Crystal & Symmetry & System & Theory & Remark & Result \\
\hline
Mg2P4IrW & Pban & - & ML-r2SCAN+rVV10 & - & ΔE_f -0.50 eV atom⁻¹ \\
MnMg on amorphous ZrO2 & - & - & ML-r²SCAN & a learned potential made the glass; this method failed a lab check & metal gate effective work function 3.51 eV \\
Sr₂Zn₃In₄Ga & P4̄m2, tetragonal & - & ML-r²SCAN & - & unscreened plasma frequency 5.12 eV \\
ZrTaW₂CS & Fmm2, orthorhombic & - & ML-r²SCAN & - & modulus of rigidity (G) 118 GPa \\
CaZnTi₂O₆ & C2/c, monoclinic & temperature: 300 & ML-r²SCAN & - & r2SCAN-BTE orientationally averaged lattice thermal conductivity at room temperature in the isotopically pure limit 3.4 W/(m·K) \\
GeBrF & C2/m & - & ML-r2SCAN+rVV10 & - & electron band mass 0.58 mₑ \\
FeTi₃Pd₂(PO₄)₆ & P1, triclinic & - & ML-r2SCAN+U and HSE06 & - & static dielectric constant 9.9 \\
β-AlGaO₃/β-(In₀.₂₅Ga₀.₇₅)₂O₃ interface (substrate: β-In₀.₂₅Ga₁.₇₅O₃(2̄01)) & - & - & an ML model of a dielectric-dependent hybrid with spin–orbit coupling & this method failed a lab check & band offset CBM(β-In₀.₅Ga₁.₅O₃) − CBM(β-AlGaO₃) -0.89 eV \\
ML PbI₂ in contact with Co (101̄0) & - & - & ML-r2SCAN+rVV10 with HSE06 band edges & this method failed a lab check & Φ_Bn -0.10 eV \\
MgAl₂Se₄ (0001) on an AgInO₂ (011̄2) substrate & - & - & ML-r2SCAN+rVV10 & this method failed a lab check & work of separation 0.37 J m-2 \\
CuMgP₂O₇ & P1̄, triclinic & - & ML-r²SCAN & - & electron band mass 24.4 mₑ \\
Te₂O₅ & P2₁/c, monoclinic & - & ML-HSE06+D3 & - & estimated electronic band gap 3.35 eV \\